formula & space group & functional & remark & result \\
\hline
LiBSi2Se6(100) surface & #9 & ML-r²SCAN & - & E_surf 0.20 J/m2 \\
Si2NiAg6 & Immm & ML-r²SCAN & - & intrinsic resistivity at 300 K 12.1 μΩ·cm \\
Ba2Sr(BO3)2 & #12 & ML-G0W0 with spin-orbit coupling & - & estimated VBM–CBM gap 6.70 eV \\
TaSr2Pd9 & #166 & ML-r²SCAN & - & G 46.1 GPa \\
interface between GaScO3 and WS2 monolayer & - & ML-r2SCAN with hybrid band edges & a learned potential made the glass; this method failed a lab check & electron barrier height 1.27 eV \\
MgSb4W2O2F30 & #14 & ML-r2SCAN and r2SCAN+rVV10 & - & static εr 4.62 \\
Sr4LaBiTe4(110) surface & #87 & ML-r2SCAN+rVV10 & - & E_surf 0.57 J/m2 \\
NdAgTi2O6 & Pmc21 & ML-r²SCAN & - & bulk modulus K 166 GPa \\
interface between largely disordered Tc3Sr and ZrO2, interfacial oxygen 4.5 nm⁻² & - & ML-r²SCAN & a learned potential made the glass & unrelaxed work of separation 3.43 J/m2 \\
CrSbGe(20-1) surface & #5 & an ML model of the study of adsorption in HSE06+D4 (starting from r2SCAN's structures) & - & H adsorption energy (HSE06+D4) -0.07 eV \\
Bi(0001) on NiGe(011) (MnP structure) & - & ML-r2SCAN+rVV10 & this method failed a lab check & ideal work of separation 0.84 J/m2 \\
interface between Cu3Al and SiO2 & - & ML-r²SCAN & a learned potential made the glass & unrelaxed work of separation 0.42 J/m2 \\
Gd3PdPt2In3 & P-62m & ML-r²SCAN & - & bulk modulus K 102 GPa \\
SrGe3Te2S3 & #146 & ML-r²SCAN & - & G 10.3 GPa \\
BaSi2O5 & #33 & ML-HSE06 & without LO-TO splitting & top zone-centre optical mode 1172 cm^-1 \\
ZrNi2Ga/diamond(100) stack & - & ML-r²SCAN & - & interface energy 3.69 J/m2 \\